Estimates for ideal, clean interfaces

Task: estimate the estimated r²SCAN+rVV10 result for orthorhombic Cs$_{2}$P$_{3}$(111) grown on tetragonal AgInS$_{2}$(101).
Answer: work of interfacial separation 0.52 J/m2

Task: estimate the estimated r²SCAN+rVV10 result for orthorhombic BaCO$_{3}$(001) grown on trigonal CaO$_{2}$H$_{2}$(0001).
Answer: work of interfacial separation 0.6 J/m2

Task: estimate the estimated r²SCAN+rVV10 result for orthorhombic BaMgF$_{4}$(010) grown on half-Heusler VFeSb(110).
Answer: work of interfacial separation 0.67 J/m2

Task: estimate the estimated r²SCAN+rVV10 result for rhombohedral InBO$_{3}$(10$\bar{1}$1) grown on rhombohedral GaF$_{3}$(01$\bar{1}$2).
Answer: work of interfacial separation 1.04 J/m2

Q: What does estimated r²SCAN+rVV10 give for Tl(0001) on Sr-ended SrVO3(001) (cubic perovskite structure) (remark: this method has passed no lab check, and failed one on pairs that react)?
A: The work of separation (WoS) is 0.62 J/m2.

Task: estimate the estimated r²SCAN+rVV10 result for TaN(10$\bar{1}$1) [P$\bar{6}$2m] grown on hexagonal Ti$_{2}$GaC(0001).
Answer: work of interfacial separation 4.24 J/m2

Q: What does estimated r²SCAN+rVV10 give for hexagonal Ti$_{3}$Se$_{4}$(10$\bar{1}$0) grown on tetragonal Nb$_{3}$Si$_{2}$(100)?
A: The work of interfacial separation is 2.57 J/m2.

Task: estimate the estimated r²SCAN+rVV10 result for Cmcm CaAg(010) on R-3m RbTmO2(10-14) (remark: this method failed a lab check: work of separation).
Answer: work of interfacial separation 0.93 J/m2

Task: estimate the estimated r²SCAN+rVV10 result for orthorhombic TiGe$_{2}$(001) grown on tetragonal SrHBr(001) (remark: this method failed a lab check: work of separation).
Answer: work of interfacial separation 0.41 J/m2

Q: What does estimated r²SCAN+rVV10 give for monoclinic GdNbO$_{4}$(010) grown on monoclinic PbTi$_{3}$O$_{7}$(100)?
A: The work of interfacial separation is 0.41 J/m2.

Q: What does estimated r²SCAN+rVV10 give for fcc Pd(111) grown on orthorhombic YGe$_{3}$(001)?
A: The work of interfacial separation is 3.52 J/m2.

Task: estimate the estimated r²SCAN+rVV10 result for face-centered cubic Ni(110) grown on MoSi2-type OsAl$_{2}$(101) (remark: this method failed a lab check: work of separation).
Answer: work of interfacial separation 3.86 J/m2

Task: estimate the estimated r²SCAN+rVV10 result for tetragonal Ti$_{5}$Se$_{4}$(110) grown on trigonal MgBr$_{2}$(0001) (remark: this method failed a lab check: work of separation).
Answer: work of interfacial separation 0.29 J/m2

Task: estimate the estimated r²SCAN+rVV10 result for face-centered cubic Ni(100) grown on monoclinic MoO$_{2}$(100).
Answer: work of interfacial separation 2.27 J/m2

Q: What does estimated r²SCAN+rVV10 give for TiAl(101) on top of Si-terminated FeSi-structured CoSi(111) (remark: this method has passed no lab check, and failed one on pairs that react)?
A: The work of separation (WoS) is 3.79 J/m2.

Q: What does estimated r²SCAN+rVV10 give for P63/mmc Pt2Si3(0001) on P4/mbm Nb3B2(110)?
A: The work of interfacial separation is 4.17 J/m2.

Task: estimate the estimated r²SCAN+rVV10 result for hexagonal Y$_{5}$Ge$_{3}$(0001) grown on zinc-blende ZnTe(111)B (remark: this method failed a lab check: work of separation).
Answer: work of interfacial separation 1.62 J/m2

Q: What does estimated r²SCAN+rVV10 give for Pnma YCuS2(101) on P-3m1 Sm2O2Se(01-11)?
A: The work of interfacial separation is 0.85 J/m2.

Q: What does estimated r²SCAN+rVV10 give for tetragonal Ag$_{2}$BaGeS$_{4}$(110) grown on trigonal MgI$_{2}$(0001)?
A: The work of interfacial separation is 0.25 J/m2.

Task: estimate the estimated r²SCAN+rVV10 result for orthorhombic Pd$_{2}$B(010) grown on α-Ta(110).
Answer: work of interfacial separation 4.32 J/m2

Q: What does estimated r²SCAN+rVV10 give for fcc Pt(110) grown on hexagonal PbI$_{2}$(0001) (remark: this method failed a lab check: work of separation)?
A: The work of interfacial separation is 0.85 J/m2.

Q: What does estimated r²SCAN+rVV10 give for cubic LaMg$_{2}$(110) grown on rhombohedral KYS$_{2}$(10$\bar{1}$4) (remark: this method failed a lab check: work of separation)?
A: The work of interfacial separation is 0.78 J/m2.

Task: estimate the estimated r²SCAN+rVV10 result for Pm-3m BaSnO3(110) on P63/mmc CaIn2P2(10-10).
Answer: work of interfacial separation 0.78 J/m2

Q: What does estimated r²SCAN+rVV10 give for a tetragonal BaTiO3(110)/rhombohedral LiCoO2(10-14) junction?
A: The work of interfacial separation is 1.19 J/m2.

Q: What does estimated r²SCAN+rVV10 give for hexagonal Nb$_{3}$Se$_{4}$(11$\bar{2}$0) grown on trigonal Co$_{2}$AlSi$_{2}$(0001)?
A: The work of interfacial separation is 0.79 J/m2.

Q: What does estimated r²SCAN+rVV10 give for Immm Na2PtO2(010) on R-3m RbLaS2(10-14)?
A: The work of interfacial separation is 0.73 J/m2.

Task: estimate the estimated r²SCAN+rVV10 result for Pm-3m ScRh3(100) on Fm-3m LaP(100) (remark: this method failed a lab check: work of separation).
Answer: work of interfacial separation 3.02 J/m2

Q: What does estimated r²SCAN+rVV10 give for trigonal Ti$_{3}$O(10$\bar{1}$1) grown on fcc Au(110)?
A: The work of interfacial separation is 4.33 J/m2.

Task: estimate the estimated r²SCAN+rVV10 result for rhombohedral LiCoO2(10-14) on top of kesterite-type Cu2ZnSnS4(001).
Answer: work of interfacial separation 0.9 J/m2

Q: What does estimated r²SCAN+rVV10 give for L10 NbIr(110) grown on orthorhombic SrNbO$_{3}$(010)?
A: The work of interfacial separation is 3.72 J/m2.

Task: estimate the estimated r²SCAN+rVV10 result for Ag(001) on LiCl(110) (rock salt structure) (remark: this method failed a lab check: a work of adhesion's change between two substrates).
Answer: work of separation (WoS) 0.46 J/m2

Q: What does estimated r²SCAN+rVV10 give for cubic LiCl(100) grown on pyroxene-type BiGaO$_{3}$(100)?
A: The work of interfacial separation is 0.59 J/m2.